Properties predicted by machine learning for materials that may not exist (not calculations):

SeO2F2 (space group I4_1md, No. 109)
functional: ML-DFT (r2SCAN)
estimated bandgap energy: 3.1 eV

amorphous Ga20Sb17S63
functional: ML-r2SCAN+D3
remark: a learned potential made the glass
energy of formation per atom: -0.4 eV atom⁻¹

Sn(100) deposited on Hf-terminated SrHfO3(101)
functional: ML-r2SCAN+rVV10 with HSE06 band edges
Schottky barrier to the conduction band: 2.4 eV

CoSn2 contact to SiGe(110)
functional: ML-DFT (r2SCAN)
specific interface energy γi: 0.7 J/m2

a-NbYO4/1L-WSe2 interface
functional: ML-r2SCAN with hybrid band edges
remark: a learned potential made the glass; this method failed a lab check
electron injection barrier: 0.8 eV

Ga3AlN4 (space group Cm, No. 8), iron incorporated on the gallium sublattice, Δμ at the growth limit of lowest defect ΔHf
functional: ML-r2SCAN with HSE06 band edges
remark: further charges may be stable
defect formation energy E^f for a mid-gap Fermi level: 1.4 eV

InxGa1−xAs (x = 0.0625)/In0.125Ga0.875As0.5625P0.4375, strained to AlAs0.3125P0.6875 (001)
functional: ML-HSE06 + spin-orbit coupling
remark: this method failed a lab check
hole barrier from the first layer into the second layer: 0.2 eV

CaCd5Cl12 (space group C2/m)
functional: ML-r2SCAN+rVV10
valence-band hole effective mass: 3 m₀

Zn(0001) deposited on Zr-terminated CaZrO3(010)
functional: ML-r2SCAN+rVV10
remark: this method failed a lab check
ideal work of separation: 0.8 J/m2

Mg5Ta4O15 (space group P3)
functional: ML-DFT (r2SCAN)
modulus of rigidity (G): 88 GPa

V9TeSe2 (space group P1, No. 1)
functional: ML-DFT (r2SCAN)
mean linear CTE at 300 K: 10 10⁻⁶/K

RbLiScF5 (space group C2/c), (30-1) surface
functional: ML-DFT (r2SCAN)
ionisation energy: 8.2 eV

ScSe(100) (Fm-3m) grown on BaTiO3(100) (P4mm)
functional: ML-r2SCAN+rVV10
remark: this method failed a lab check
ideal work of separation: 1.6 J/m2

amorphous Si0.59La0.28Al0.13O0.897N0.598
functional: ML-DFT (r2SCAN)
remark: a learned potential made the glass
energy of formation per atom: -2.4 eV atom⁻¹

Rb3ThMnAlGe5(120) slab (space group Pmc2_1, No. 26)
functional: ML-DFT (r2SCAN)
surface energy: 0.4 J/m2

YIrGe (space group Pnma)
functional: ML-DFT (r2SCAN)
E_f: -1.0 eV atom⁻¹

Li3CaAg3Sn2Te6 (space group P1, No. 1)
functional: ML-HSE06 with spin-orbit coupling
estimated bandgap energy: 0.9 eV

Bi2Ge2O7 (space group C2/m)
functional: ML-DFT (r2SCAN)
K0: 91 GPa

amorphous Si47Zr34La11Hf8 oxide
functional: ML-r2SCAN+rVV10
remark: a learned potential made the glass
dens.: 4.4 g/cc

MgRu3Ga2(10-10) slab (space group P-3m1, No. 164)
functional: ML-DFT (r2SCAN)
vacuum work function: 4.2 eV

PtH14C10O4 (space group P-1)
functional: ML-hybrid DFT (HSE06)
electronic part of the relative permittivity (εel): 2.9

amorphous As31Sn17Se22Te30
functional: ML-r2SCAN with HSE06's shift
remark: a learned potential made the glass; this method failed a lab check
estimated Tauc band gap: 0.7 eV

Cs3K2Na5Se5 (space group P1, No. 1)
functional: ML-r2SCAN and r2SCAN+rVV10
εs: 8

bilayer BiNi2Te2
functional: ML-r2SCAN+rVV10
remark: this method failed a lab check
W_sep: 0.44 J/m2

MnTeO (space group P2/m, No. 10)
functional: ML-hybrid DFT (HSE06)
estimated bandgap energy: 0.0 eV

FeTa2Sn6 (space group I4/mmm, No. 139)
functional: ML-r2SCAN, from the Fermi surface
average plasma frequency ωp: 3.4 eV

InAl7N8 (space group Cm, No. 8)
functional: ML-DFT (r2SCAN)
electronic contribution to the dielectric constant from r2SCAN: 4.5

Sc2O3(21-31) slab (space group R-3, No. 148)
functional: ML-DFT (r2SCAN)
ionisation energy: 5.8 eV

NaScSnO4 (space group I-4), interstitial Cu
functional: ML-r2SCAN with HSE06 band edges
remark: further charges may be stable
acceptor ionization energy (0/-1): 4.3 eV

NaTh2As3 (space group P-3m1, No. 164)
functional: ML-r2SCAN+rVV10
modulus of rigidity (G): 32 GPa

Ge/Si0.59375Ge0.40625 on HgS(001)
functional: ML-HSE06 + spin-orbit coupling
remark: this method failed a lab check
hole barrier from the first layer into the second layer: 0.3 eV

1L-PtTe2 on a PdTe2 electrode
functional: ML-r2SCAN+rVV10 with HSE06 band edges
remark: this method failed a lab check
Schottky barrier to the conduction band: 0.7 eV